Formula	Space group	System	Functional	Remark	Result
SrPd<sub>6</sub>As<sub>4</sub>	#187	-	ML-r²SCAN	-	heat of formation -0.6 eV per atom
rhombohedral thallium antimony telluride (10-14) with a tetragonal strontium peroxide (001) overlayer	-	-	ML-r²SCAN+rVV10	this method failed a lab check	work of interfacial separation 0.4 J m⁻²
α-CdP<sub>2</sub>(100) with a cubic SrTl(110) overlayer	-	-	ML-r²SCAN+rVV10	this method failed a lab check	work of interfacial separation 1.1 J m⁻²
WCu3As4	Cmc21	-	ML-r²SCAN+rVV10	-	heat of formation 0.0 eV per atom
LiHfPtAl	#186	-	ML-r²SCAN	-	heat of formation -0.9 eV per atom
(001) La<sub>3</sub>Au<sub>2</sub>Ge<sub>4</sub> surface	#12	-	ML-r²SCAN	-	WF 3.6 eV
1L-WS<sub>2</sub> on a molybdenum(111) electrode	-	-	ML-r²SCAN+rVV10	-	unrelaxed work of separation W<sub>sep</sub> 1.6 J m⁻²
ZrSnO4	I41/a	Zr vacancy	ML-HSE06	further charges may be stable	(0/+) defect level above the top of the valence band 1.6 eV
SnPd2ZrO6	P-1	-	ML-r²SCAN+U	-	predicted E<sub>gap</sub> 0.9 eV
Pt3La on amorphous HfSiO4	-	-	ML-r²SCAN	a learned potential made the glass	unrelaxed work of separation 1.6 J m⁻²
(010) Sc<sub>6</sub>Ge<sub>5</sub> surface	#72	-	ML-r²SCAN	-	WF 4.4 eV
amorphous Ta<sub>22.2</sub>Si<sub>7.4</sub>O<sub>70.4</sub>	-	-	ML-r²SCAN with HSE06's shift	a learned potential made the glass; this method failed a lab check	predicted Tauc gap 4.8 eV
Ba16Zn8AsIr8N7	P4/mmm	-	ML-r²SCAN+rVV10	-	ħω_p 2.3 eV
P2/c ScTaO4(010) on Ibam SiSe2(110), fit 2	-	-	ML-r²SCAN+rVV10 with HSE06 band edges	-	band offset VBM(ScTaO<sub>4</sub>) − VBM(SiSe<sub>2</sub>) -1.6 eV
Pt<sub>0.0625</sub>Si<sub>0.9375</sub>/Hg<sub>0.1875</sub>Zn<sub>0.1875</sub>Mg<sub>0.625</sub>S heterostructure grown on Ge(110)	-	-	ML-HSE06+SOC	this method failed a lab check	band offset VBM(Si<sub>0.9375</sub>Pt<sub>0.0625</sub>) − VBM(Hg<sub>0.1875</sub>Zn<sub>0.1875</sub>Mg<sub>0.625</sub>S) 1.8 eV
Ta<sub>3</sub>Mn/amorphous zirconia	-	-	ML-r²SCAN	a learned potential made the glass; this method failed a lab check	effective work function (EWF) 4.0 eV
Cs<sub>2</sub>Sc<sub>2</sub>ZnCuF<sub>12</sub>	#164	-	ML-r²SCANh	-	high-frequency dielectric constant ε<sub>∞</sub> 2.2
β-Ga2O3/β-Al1.5Ga0.5O3 on β-Al0.75Ga1.25O3(−201)	-	-	an ML model of a dielectric-dependent hybrid+SOC	this method failed a lab check	band offset CBM(β-Al<sub>1.5</sub>Ga<sub>0.5</sub>O<sub>3</sub>) − CBM(β-Ga<sub>2</sub>O<sub>3</sub>) 1.3 eV
MgSiN<sub>2</sub>	#33	Yb substituting for Mg (Yb<sub>Mg</sub>)	ML-r²SCAN with HSE06 band edges	further charges may be stable	(0/+) defect level above the top of the valence band 2.8 eV
CuHf/amorphous hafnium oxide	-	-	ML-r²SCAN	a learned potential made the glass; this method failed a lab check	effective work function (EWF) 3.6 eV
Mg2SnGeP4	Cmcm	-	ML-DD-r²SCANH with spin-orbit coupling	-	predicted E<sub>gap</sub> 1.3 eV
YB3O6	Pbcn	-	ML-r²SCAN, quasi-harmonic to first order	-	mean linear thermal expansion coefficient at 300 K from r2SCAN 6 ppm/°C
CsLa<sub>2</sub>BeS<sub>4</sub>Br	#140	-	ML-r²SCAN	-	predicted E<sub>gap</sub> 2.4 eV
KNa<sub>2</sub>NpIn<sub>6</sub>O<sub>13</sub>	#127	-	ML-r²SCAN	-	predicted E<sub>gap</sub> 0.8 eV